Machine-learning estimates for known or invented materials (not simulated directly).

Compound	Symmetry	System	Functional	Remark	Result
platinum(111) coating on potassium chloride (001) (rock salt type)	-	-	ML-r2SCAN+rVV10 with HSE06 band edges	-	electron injection barrier 3.73 eV
La2O12PdPo2Ti2	No. 15	-	ML-HSE06, on the structure from r2SCAN+U	-	electronic dielectric constant 5.16
amorphous Fe51Zr26Y15W8	-	-	ML-r²SCAN	a learned potential made the glass	ΔE_f 0.16 eV per atom
melt-quenched amorphous aluminum silicon oxynitride (Si/(Al+Si) = 0.27, N/(N+O) = 0.39)	-	-	ML-r2SCAN+rVV10	a learned potential made the glass	elastic modulus (E) 182 GPa
I2TeZr2	No. 194	-	ML-HSE	-	estimated energy gap 0.07 eV
B6Mo4Ta	No. 65	-	ML-r²SCAN	-	resistivity ρ at 300 K 23.8 uOhm cm
K2CdCr2O8·2H2O	No. 2	(01-1) slab	ML-r²SCAN	-	specific surface energy 0.26 J/m²
a-Al0.6Si0.4O1.7/germanium interface	-	-	ML-r2SCAN with hybrid band edges, after melting in r2SCAN	this method failed a lab check	conduction band offset (Al0.6Si0.4O1.7 relative to Ge) 3.66 eV
Hf2Zn	No. 140	(211) slab	ML-r2SCAN+rVV10	-	work function 4.16 eV
amorphous As45Ge31Te14S10	-	-	ML-r2SCAN+rVV10	a learned potential made the glass	dens. 4.85 g cm⁻³
cubic aluminum(111) on top of cubic YNiBi(110)	-	-	ML-r2SCAN+rVV10 with HSE06 band edges	this method failed a lab check	electron injection barrier 0.11 eV
CsSnTe2	No. 2	-	ML-r2SCAN+rVV10	-	electron band mass 0.60 m_0
Eu2Se4Si	No. 11	-	ML-r2SCAN+rVV10	-	estimated energy gap 0.27 eV
melt-quenched amorphous silicon yttrium aluminum oxynitride (Y/(Si+Y+Al) = 0.2, Al/(Si+Y+Al) = 0.1, N/(N+O) = 0.5)	-	-	ML-r2SCAN with HSE06's shift	a learned potential made the glass; this method failed a lab check	estimated optical band gap (Tauc) 4.70 eV
trigonal silicon nitride (10-10)/hexagonal molybdenum ditelluride (0001) heterojunction	-	-	ML-r2SCAN+rVV10 with HSE06 band edges	-	valence band offset (Si3N4 relative to MoTe2) -0.94 eV
cubic gold(100) on top of monoclinic zirconium triselenide (001)	-	-	ML-r2SCAN+rVV10 with HSE06 band edges	this method failed a lab check	electron injection barrier 0.19 eV
Ca4In3PAuN2	P-4m2	-	ML-r2SCAN+rVV10	-	bulk modulus B 68 GPa
Sc28Al16Co3SiAs7N14	P-6m2	-	ML-r²SCAN	-	bare plasma frequency ω_pl 2.04 eV
CaAgSb	F-43m	(100) surface	ML-RPBE	-	N adsorption energy (RPBE) 1.61 eV
Au5GeSr6	No. 71	-	ML-r²SCAN	-	bare plasma frequency ω_pl 3.56 eV
LaMo2N6Y	No. 11	-	ML-r²SCAN	-	static k value 20.8
largely disordered TiW–a-Al2O3 interface, interfacial oxygen 2 nm⁻²	-	-	ML-r²SCAN	a learned potential made the glass; this method failed a lab check	effective work function 3.97 eV
melt-quenched amorphous Al0.85Si0.09K0.06O1.48	-	-	ML-r2SCAN with HSE06's shift	a learned potential made the glass; this method failed a lab check	estimated optical band gap (Tauc) 5.60 eV
amorphous Si52Al48 oxynitride with 15% N	-	-	ML-r2SCAN+rVV10	a learned potential made the glass	elastic modulus (E) 122 GPa